# ML estimates for possibly hypothetical materials (not calculations)

Calculations on Pt (001) on top of α-cristobalite-type SiO2 (001) with ML-r2SCAN+rVV10 with HSE06 band edges yield an electron barrier of 4.06 eV.

Calculations on GaZnRbSb2 (space group I-4m2) with ML-HSE yield a formation energy of -0.35 eV/atom.

Calculations on a-Mg0.42Sc0.42Ge0.16O1.37 with ML-r²SCAN (remark: a learned potential made the glass) yield a formation energy of -3.03 eV/atom.

Calculations on the (10-12) surface of TlAgCeBr6 (space group P-31c) with ML-r2SCAN+rVV10 yield a surface energy of 0.21 J/m2.

Calculations on 1L-PbI2/Ru (10-11) with ML-r2SCAN+rVV10 yield a unrelaxed work of separation of 1.14 J/m².

With ML-r2SCAN+rVV10 with HSE06 band edges, we obtain for cubic BaZrO3 (100) covered by hexagonal NbN (10-10), fit 2 (remark: this method failed a lab check) an electron barrier of 2.07 eV.

With ML-r²SCAN, we obtain for PbLiNaO3 (space group C2/m) an electronic permittivity of 4.16.

Calculations on Cr12Ga2Be3S24 (space group I-4m2) with ML-r²SCAN yield a hole mass of 5.0 m_e.

Calculations on Al2DySmO6 (space group Pmn21) with ML-r²SCAN yield a shear modulus of 126 GPa.

With ML-r2SCAN+U+rVV10, we obtain for FeCr2CeCs6Br18 (space group P31) a hole mass of 13.3 m_e.

Calculations on NaNi2S4 (2L) with ML-r2SCAN+rVV10 (remark: this method failed a lab check) yield a work of separation of 0.400 J/m².

With ML-r²SCAN, we obtain for TiTbSi (space group P4/nmm) a bulk modulus of 92 GPa.

With ML-r²SCAN, we obtain for the (310) surface of V5Pd4Au6 (space group P42/n) a work function of 4.52 eV.

With ML-HSE06 with spin–orbit coupling, we obtain for the Ga0.4375In0.5625Sb/GaSb heterojunction, strained to GaSb (001) (remark: this method failed a lab check) a hole barrier from the first layer into the second of 0.18 eV.

Calculations on the β-Ga0.75Al1.25O3/β-Ga2O3 heterojunction, strained to β-Al1.25Ga0.75O3 (001) with an ML model of a dielectric-dependent hybrid with spin–orbit coupling (remark: this method failed a lab check) yield a hole barrier from the first layer into the second of -0.20 eV.

Calculations on Ag (111) on top of Ti-terminated Ti5Si3 (10−11) with ML-r2SCAN+rVV10 (remark: this method failed a lab check) yield a work of separation of 2.43 J/m².